A fitted model's guesses for real and hypothetical materials (not first-principles results)

When an amorphous SiO2/HfO2 stack with an oxide layer whose cations are 75% gallium and 25% actinium is calculated with ML-r2SCAN (remark: a learned potential made the glass; this method failed a lab check; the HfO2 is largely crystalline), the threshold shift is -0.159 V.